These calculated values have been blurred a little, so none is exact

- cubic gallium arsenide, defect pair of a boron substitutional on gallium and a tellurium substitutional on arsenic: approximate DFT-HSE06 binding energy of the complex (neutral pair from neutral constituents, positive if bound) -0.3 eV
- β-gallium oxide, diffusion of interstitial palladium, 2+ charge state: approximate DFT-r2SCAN ΔEm ([0 1 0] direction) 1.56 eV